Estimates from a network trained on simulations for materials that may not exist (not calculations)

crystal	theory	remark	result
junction between β-Al₁.₅In₀.₂₅Ga₀.₂₅O₃ and β-Al₁.₂₅Ga₀.₇₅O₃, coherently strained to (010)-oriented β-Al₀.₂₅Ga₁.₇₅O₃	an ML model of a dielectric-dependent hybrid with spin–orbit coupling	this method failed a lab check	ΔEc (β-Al₁.₂₅Ga₀.₇₅O₃ relative to β-Al₁.₅In₀.₂₅Ga₀.₂₅O₃) 0.35 eV
Fe3Cd on amorphous ZrO2 with 2 O/nm² between them	ML-DFT-r2SCAN	a learned potential made the glass	rigid work of separation 1.66 J/m^2